Estimates for ideal, clean interfaces

surrogate r2SCAN+rVV10 predicts that W(110) on GeO2(0001) (quartz structure) (remark: this method failed a lab check: a work of adhesion's change between two substrates) has a separation work of 0.74 J/m². surrogate r2SCAN+rVV10 gives the cubic YMg(100)/tetragonal Cu₂CdGeSe₄(001) interface (remark: this method failed a lab check: work of separation) an ideal work of separation (W_sep) of 3.17 J/m². surrogate r2SCAN+rVV10 gives Pm-3m Ni3Ge(111) on Imm2 Cu2SnTe3(010) an ideal work of separation (W_sep) of 1.56 J/m². surrogate r2SCAN+rVV10 predicts that Hf(0001)/NiGe(011) (remark: this method has passed no lab check, and failed one on pairs that react) has a separation work of 3.85 J/m². surrogate r2SCAN+rVV10 gives the orthorhombic Ba₂ZnSb₂(010)/monoclinic TaON(100) interface an ideal work of separation (W_sep) of 1.02 J/m². surrogate r2SCAN+rVV10 gives C2/m CuAl(001) on Fm-3m YP(100) an ideal work of separation (W_sep) of 1.76 J/m². surrogate r2SCAN+rVV10 predicts that Na(110)/WSi₂(110) (remark: this method has passed no lab check, and failed one on pairs that react) has a separation work of 1.37 J/m². surrogate r2SCAN+rVV10 gives the rhombohedral Bi(01-12)/hexagonal YCu₅(11-21) interface an ideal work of separation (W_sep) of 2 J/m².